Surrogate-model predictions

ML-predicted HSE06 hybrid DFT run on wurtzite ZnO [P63mc], Ge on Zn's site next to La on Zn's site (remark: shallow levels aren't counted) finished: transition level below conduction band (+2/+1) = 0.59 eV